| Crystal | Method | Remark | E [GPa] |
|---|---|---|---|
| a-Si0.55N0.38Cr0.07 (2.474 g/cm3) | ML-r²SCAN+rVV10 | a learned potential made the glass | 164 |